Neural-network predictions for real and hypothetical materials (not first-principles results).

When Cs2Hg2PdMg2Te9 [Fmmm] is calculated with ML-DFT-HSE06, the estimated electronic band gap is 0.87 eV.